# Machine-learning estimates for materials that may not exist

Crystal; Space group; Theory; Enthalpy of formation [eV/atom]
YSr₁₄O₂₄; No. 82; ML-r²SCAN; -2.43